Values estimated by a neural network for possibly hypothetical materials (not simulated directly).

Q: What does ML-r²SCAN+rVV10 with HSE06 band edges give for I4mm BaSrTi2O6(100) [perovskite (110)] on P-3m1 BaMg2Sb2(0001)?
A: The Ec(BaSrTi₂O₆) - Ec(BaMg₂Sb₂) is -1.09 eV.

Q: What does ML-r²SCAN+rVV10 give for Tl₂PbThS₄ [P2/m, No. 10]?
A: The energy separation ΔE to the next valence band is 0.916 eV.

Q: What does ML-r²SCAN+rVV10 shifted to the HSE06 gap give for Cs₂Rb₂CdSb₂ [R-3m, No. 166]?
A: The theoretical maximum power conversion efficiency of a 0.5 μm thick solar cell from direct absorption is 15.8 %.

Task: estimate the ML-r²SCAN shifted to the HSE06 gap result for KPa(VO₄)₂ [P-3, No. 147].
Answer: birefringence at a wavelength of 589 nm 0.036

Task: estimate the ML-r2SCAN result for Ni₉PbGa₂ [I-4m2, No. 119].
Answer: reflectivity (550 nm) 63.1 %

Task: estimate the ML-r2SCAN result for Sc₅TaRu₆ [Immm, No. 71].
Answer: absorptive part of the interband relative permittivity at 0.5 eV 41.6

Q: What does ML-r²SCAN with HSE06 band edges give for ReO3 on Si(001) (remark: this method failed a lab check)?
A: The p-type SBH is 0.58 eV.

Q: What does ML-r²SCAN+rVV10 with HSE06 band edges give for YNi₂(111) on top of MgO(100) (remark: this method failed a lab check)?
A: The p-type SBH is 4.61 eV.

Q: What does ML-r2SCAN give for Nb₅Fe [Cmmm, No. 65]?
A: The VLT (10 nm film) is 16.2 %.

Task: estimate the ML-r2SCAN result for V₂Pd₄Au [C2/m, No. 12].
Answer: Drude plasma energy (maximum over directions) 2.76 eV

Q: What does ML-r2SCAN give for Ba₃GeSe₅ [Pnma, No. 62] (at a temperature of 300 K)?
A: The 100 × κC/(κP + κC) is 27.7.

Task: estimate the ML-r2SCAN result for YPd₅Al₇ [Imm2, No. 44].
Answer: absorptive part of the interband relative permittivity at 5 eV 7.72